compound & space group & functional & result \\
\hline
CsK3Ta12S24 & R-3m, rhombohedral & ML-r2SCAN & K_0 32.3 GPa \\
ScCu on InAs(110) & - & ML-r2SCAN & γ_int -1.11 J/m2 \\